Surrogate-model predictions

Calculations on C occupying one Al site in the first coordination shell of a single Sn atom replacing Al in sapphire (Al2O3) with estimated HSE06 (remark: shallow levels aren't counted) yield a -2/-3 level, VBM-referenced of 6.14 eV.